Crystal & Symmetry & Case & Functional & Remark & Result \\
\hline
amorphous Ge31Si24Se17Te28 & - & - & ML-HSE06 & a learned potential made the glass & predicted electronic gap not counting tail states 1.6 eV \\
amorphous Y41Mg35Si14Ta10 oxide & - & - & an ML model of a learned potential & - & density 4.7 g/cm^3 \\
thallium hafnium oxide Tl$_4$Hf$_5$O$_{12}$ & No. 5 & - & ML-r²SCAN & - & bulk elastic modulus 85 GPa \\
LiGe$_3$P$_3$ (110) surface & No. 26 & - & ML-r2SCAN+rVV10 & - & specific surface energy 0.7 J/m² \\
Ti2Si11Bi6Te18Pt2 & P-42c & - & ML-r2SCAN+rVV10 & - & static dielectric constant 28 \\
intermetallic Ba$_8$Sr$_3$Ca$_{21}$Pd$_8$ (001) surface & No. 71 & - & ML-r²SCAN & - & specific surface energy 0.4 J/m² \\
Fm-3m NaI(100) on I-42d CuAlS2(101) & - & - & ML-r2SCAN+rVV10 & this method failed a lab check & W$_{sep}$ 0.3 J/m² \\
SrSiZn$_2$ (011) surface & No. 62 & - & ML-r²SCAN & - & electron work function 2.4 eV \\
film of copper(001) on antimony trioxide (100) & - & - & ML-r2SCAN+rVV10 with HSE06 band edges & - & n-SBH 1.1 eV \\
tristrontium diarsenide & No. 62 & - & ML-r2SCAN+rVV10 & - & E$_{form}$ -1.4 eV atom⁻¹ \\
Ag(111) on SrVO3(110) (cubic perovskite structure) & - & - & ML-r2SCAN+rVV10 & this method failed a lab check & W$_{sep}$ 0.7 J/m² \\
palladium barium telluride Pd$_2$BaTe$_3$ & No. 164 & - & ML-HSE06 & - & predicted bandgap 0.1 eV \\
copper aluminum tin sulfide CuAlSnS$_4$ & No. 74 & - & ML-r²SCAN & - & hole effective mass 0.9 m_e \\
a-Y$_{0.65}$Si$_{0.31}$Mg$_{0.04}$O$_{1.635}$ & - & - & an ML model of a learned potential & - & density 4.4 g/cm^3 \\
lanthanum titanium oxide La$_2$Ti$_4$O$_{11}$ & No. 159 & - & ML-r²SCAN & - & E$_{form}$ -3.5 eV atom⁻¹ \\
Ag & P63/mmc & dilute Hf solute & ML-r²SCAN & - & solution enthalpy referenced to the pure solute element 0.7 eV \\